crystal; functional; valence band offset ΔE_v (positive if lower in the substrate) [eV]
BaTiF6 (01-12)/SrS2 (112) stack; ML-r²SCAN+rVV10 with HSE06 band edges; -5.80
cubic CdS (100)/Si (100) stack, fit 3; ML-r²SCAN+rVV10 with HSE06 band edges; -1.19
Si (100)/GeSb2Te4 (0001) stack; ML-r²SCAN+rVV10 with HSE06 band edges; -0.37
Cmc21 Bi2SiO5(100) on Pbam Bi2Al4O9(010); ML-r²SCAN+rVV10 with HSE06 band edges; -0.23